Estimates for ideal, clean interfaces

- P-62m TaN(10-10) on Fm-3m VN(100): ML-predicted r²SCAN+rVV10 work of separation 3.6 J/m^2
- cubic YIr₂(111)/face-centered cubic Pb(100) stack: ML-predicted r²SCAN+rVV10 work of separation 2.5 J/m^2
- monoclinic MoTe₂(001)/NaCl-type PaN(111) stack: ML-predicted r²SCAN+rVV10 work of separation 2.2 J/m^2
- face-centered cubic Pd(110)/orthorhombic Ca₃GeO(121) stack: ML-predicted r²SCAN+rVV10 (remark: this method failed a lab check: work of separation) work of separation 2.9 J/m^2